InGe3N3 (P63mc) by ML-r2SCAN meta-GGA => plasma frequency 2.57 eV
Al6Si4Ag2B9Mo3 (R3), one molybdenum and one silver atom with their lattice sites swapped, charge: 0 by ML-r2SCAN meta-GGA => energy to exchange two nearby atoms 2.37 eV